Machine-learning estimates, not calculations

We ran surrogate r²SCAN+rVV10 on RbHoS2(10-14) (R-3m) on a SnTe(111) (Fm-3m) substrate and found that its work of separation is 0.4 J/m².
We ran surrogate r²SCAN+rVV10 on In(001) (I4/mmm) on a ZnWO4(010) (P2/c) substrate (remark: this method failed a lab check: work of separation) and found that its work of separation is 0.5 J/m².
We ran surrogate r²SCAN+rVV10 on Pm-3m TmIn3(100) on R-3m TlSbTe2(10-14) (remark: this method failed a lab check: work of separation) and found that its work of separation is 1.3 J/m².
We ran surrogate r²SCAN+rVV10 on YB2(10-11) (P6/mmm) on a LiF(100) (Fm-3m) substrate (remark: this method failed a lab check: work of separation) and found that its work of separation is 0.6 J/m².
We ran surrogate r²SCAN+rVV10 on P6/mmm YSi2(11-20) on Fm-3m Pt(111) and found that its work of separation is 3.9 J/m².
When KBr(100) (Fm-3m) on a MoTe2(0001) (P6_3/mmc) substrate is calculated with surrogate r²SCAN+rVV10, the work of separation is 0.2 J/m².
We ran surrogate r²SCAN+rVV10 on Zr5Si3(10-10) (P6_3/mcm) on a Zr3Te(110) (I-4) substrate and found that its work of separation is 3.7 J/m².
When Mo3B2(110) (P4/mbm) on a TaNi2(112) (I4/mmm) substrate is calculated with surrogate r²SCAN+rVV10, the work of separation is 5.6 J/m².
When Im-3m W(110) on Fm-3m NdSb(100) is calculated with surrogate r²SCAN+rVV10, the work of separation is 2.4 J/m².
When R32 Ni3Se2(10-11) on Pm-3m CsCl(110) is calculated with surrogate r²SCAN+rVV10 (remark: this method failed a lab check: work of separation), the work of separation is 0.4 J/m².
We ran surrogate r²SCAN+rVV10 on MgCu2(111) (Fd-3m) on a SrTl(111) (Pm-3m) substrate and found that its work of separation is 1.9 J/m².
We ran surrogate r²SCAN+rVV10 on Ca2GeO4(100) (Pnma) on a MgWO4(010) (P2/c) substrate and found that its work of separation is 0.7 J/m².
When Pnma Sr2Si(100) on Pna21 ZnSiN2(010) is calculated with surrogate r²SCAN+rVV10, the work of separation is 1.7 J/m².
We ran surrogate r²SCAN+rVV10 on PdAs2(100) (Pa-3) on a BaZrO3(110) (Pm-3m) substrate (remark: this method failed a lab check: work of separation) and found that its work of separation is 0.9 J/m².
When P4/mmm CoPt(101) on Fd-3m Ge(111) is calculated with surrogate r²SCAN+rVV10 (remark: this method failed a lab check: work of separation), the work of separation is 2.5 J/m².
When MoP(10-11) (P-6m2) on a Mg2NF(100) (I4_1/amd) substrate is calculated with surrogate r²SCAN+rVV10 (remark: this method failed a lab check: work of separation), the work of separation is 1.4 J/m².
When a Zn(0001) coating on OsO2(110) (rutile type) is calculated with surrogate r²SCAN+rVV10 (remark: this method has passed no lab check, and failed one on pairs that react), the work of separation is 1.5 J/m².
When TaP(001) (I4_1md) on a NaH(100) (Fm-3m) substrate is calculated with surrogate r²SCAN+rVV10 (remark: this method failed a lab check: work of separation), the work of separation is 2.3 J/m².
We ran surrogate r²SCAN+rVV10 on Pm-3m LaSn3(111) on P-3m1 AgScSe2(10-10) (remark: this method failed a lab check: work of separation) and found that its work of separation is 1 J/m².
When MgCu2(111) (Fd-3m) on a Si2CN4(100) (Aea2) substrate is calculated with surrogate r²SCAN+rVV10 (remark: this method failed a lab check: work of separation), the work of separation is 1.5 J/m².
When Zn(0001) on Ti-ended Ti2SC(0001) (211 MAX structure) is calculated with surrogate r²SCAN+rVV10 (remark: this method has passed no lab check, and failed one on pairs that react), the work of separation is 3.3 J/m².
We ran surrogate r²SCAN+rVV10 on KZnF3(110) (Pm-3m) on a CuCrO2(1-102) (R-3m) substrate and found that its work of separation is 1 J/m².
We ran surrogate r²SCAN+rVV10 on TiAlN2(110) (P4/mmm) [rock salt (100)] on a ScAl3(111) (Pm-3m) substrate and found that its work of separation is 1.6 J/m².
We ran surrogate r²SCAN+rVV10 on Ca2SnO4(010) (Pbam) on a SrY2O4(100) (Pnma) substrate and found that its work of separation is 1.8 J/m².
We ran surrogate r²SCAN+rVV10 on Be(10-11) (P6_3/mmc) on a BaSnO3(100) (Pm-3m) substrate (remark: this method failed a lab check: work of separation) and found that its work of separation is 2.6 J/m².
We ran surrogate r²SCAN+rVV10 on LaCu2(0001) (P6/mmm) on a ScCl3(0001) (R-3) substrate (remark: this method failed a lab check: work of separation) and found that its work of separation is 0.6 J/m².
We ran surrogate r²SCAN+rVV10 on Cu3Au(111) (Pm-3m) on a CuGaS2(103) (I-42d) substrate (remark: this method failed a lab check: work of separation) and found that its work of separation is 1.6 J/m².
When Pb3O4(100) (Pbam) on a SrF2(110) (Fm-3m) substrate is calculated with surrogate r²SCAN+rVV10, the work of separation is 0.5 J/m².
We ran surrogate r²SCAN+rVV10 on ZnSe(110) (F-43m) on a La2O3(110) (Ia-3) substrate and found that its work of separation is 1.2 J/m².
We ran surrogate r²SCAN+rVV10 on Pt2Ge(11-21) (P-62m) on a ZrSi(001) (Cmcm) substrate and found that its work of separation is 3.7 J/m².
We ran surrogate r²SCAN+rVV10 on CoGa3(100) (P4_2/mnm) on a BaPd(010) (Cmcm) substrate and found that its work of separation is 1.9 J/m².
We ran surrogate r²SCAN+rVV10 on Pt6Si5(001) (P2_1/m) on a Mo2GaC(10-12) (P6_3/mmc) substrate and found that its work of separation is 2.9 J/m².